Output of a DFT surrogate for possibly hypothetical materials (not simulated directly):

[ML-r²SCAN+rVV10 with HSE06 band edges] GaPO₄ (01−12) covered by Cu (111): n-type Schottky barrier height = 2.51 eV
[ML-r²SCAN+rVV10 with HSE06 band edges] KCl (001) covered by Pt (111): n-type Schottky barrier height = 3.73 eV
[ML-r²SCAN+rVV10 with HSE06 band edges] MoO₃ (100) covered by Tl (0001): n-type Schottky barrier height = 0.43 eV
[ML-r²SCAN+rVV10 with HSE06 band edges] TiAl(101) on HfSiO4(101) (zircon structure): n-type Schottky barrier height = 2.83 eV
[ML-r²SCAN+rVV10 with HSE06 band edges] Ca-terminated CaTiO₃ (010) covered by V (110): n-type Schottky barrier height = 0.18 eV
[ML-r²SCAN+rVV10 with HSE06 band edges] Rh(001) on LaGaO3(120) (orthorhombic perovskite structure): n-type Schottky barrier height = 2.74 eV
[ML-r²SCAN+rVV10 with HSE06 band edges] Ag(001) on ScN(001) (rock salt structure): n-type Schottky barrier height = -0.10 eV
[ML-r²SCAN+rVV10 with HSE06 band edges] Os(0001) on PbF2(110) (fluorite structure): n-type Schottky barrier height = 2.54 eV
[ML-r²SCAN+rVV10 with HSE06 band edges] Ta(110) on Ga2O3(100) (β-gallia structure): n-type Schottky barrier height = 0.18 eV
[ML-r²SCAN+rVV10 with HSE06 band edges] NaTaO₃ (010) covered by Fe (110): n-type Schottky barrier height = 0.15 eV
[ML-r²SCAN+rVV10 with HSE06 band edges] Ca-terminated CaTiO₃ (010) covered by Al₃Sc (111): n-type Schottky barrier height = 0.30 eV
[ML-r²SCAN+rVV10 with HSE06 band edges] NaCl (110) covered by Ni (111): n-type Schottky barrier height = 2.52 eV
[ML-r²SCAN+rVV10 with HSE06 band edges] ZrSiO₄ (101) covered by Rh (111): n-type Schottky barrier height = 3.47 eV
[ML-r²SCAN+rVV10 with HSE06 band edges] SrO (001) covered by CuAu (101): n-type Schottky barrier height = 2.77 eV
[ML-r²SCAN+rVV10 with HSE06 band edges] CaZrO₃ (001) covered by Cu (001): n-type Schottky barrier height = 1.81 eV
[ML-r²SCAN+rVV10 with HSE06 band edges] β-gallia-structured Ga₂O₃ (100) covered by Ni (111): n-type Schottky barrier height = 0.59 eV